The numbers that follow are not calculations or measurements: all are machine-learned estimates of what the specified method would give. Some random noise has been added.

When a single Al atom replacing Ge and the Ni-on-Ge substitution side by side in germanium (remark: all defects neutral) is treated with ML-predicted HSE06, the pairwise binding energy is about 0.4 eV.
The ML-predicted r2SCAN+rVV10 value of the relaxed separation work (lower of the values for leaving the impurity on the film or on the substrate) for In(101) on YAlO3(100) (orthorhombic perovskite structure) with an amount of F equivalent to 1.27 ML trapped beneath the film (remark: this method failed a lab check: a work of adhesion's change between two substrates) is 1.9 J/m².
The segregation energy (minimum dopant energy over interface sites minus its energy within the semiconductor) for the O_i defect located at the Si(001)/Mg boundary (remark: an idealized interface), according to ML-predicted r2SCAN, is -1.6 eV.
Based on ML-predicted r2SCAN, the bulk-to-interface transfer energy (dopant energy at the best interface site minus that in the semiconductor) for Ir2Si (Co2Si type) on Si(110) with one Ru atom in an interstitial position at the interface (remark: an idealized interface) is estimated at about -2.96 eV.
Note on substitutional Co on the Ge site and Sb on the Ge sublattice side by side in SiGe, ordered as zinc blende (the real alloy is random) (remark: all defects neutral): binding energy with ML-predicted HSE06 is 1.0 eV.
The table lists the ML-predicted r2SCAN segregation energy (minimum dopant energy over interface sites minus its energy within the semiconductor) for a single Na interstitial at the buried interface of Ca5Ge3 (relaxed from COD 1525750)-covered Si(110) (remark: an idealized interface) as -0.94 eV.
For the first-neighbour pair formed by Cd at a site normally held by Ge and a single Pt interstitial in SiGe (F-43m), the ML-predicted HSE06 defect-pair binding energy (all species neutral, positive for attraction) is 1.93 eV.
[ML-predicted HSE06] The binding energy (separated minus paired, all defects neutral) for a defect pair in SiGe with the Ag_Si substitutional defect next to Cr substituting for Si is about 0.4 eV.
